{"formula": "tetragonal Rh₂LaLi₄", "sg": "P4₂/mnm", "xc": "ML-r2SCAN meta-GGA", "Young's modulus [GPa]": 53}
{"formula": "monoclinic Ag₂TeS₃", "sg": "Cc", "xc": "ML-r2SCAN meta-GGA", "maximum longitudinal piezoelectric stress coefficient [C m⁻²]": 0.89}
{"formula": "monoclinic AgHfO₅P", "sg": "C2/c", "case": "at T = 300 K", "xc": "ML-r2SCAN meta-GGA", "lattice heat diffusivity [mm²/s]": 0.71}
{"formula": "monoclinic KCu₃O₁₀As₂", "sg": "C2/m", "xc": "ML-r²SCAN shifted to the HSE06 gap", "long-wavelength refractive index": 2.19}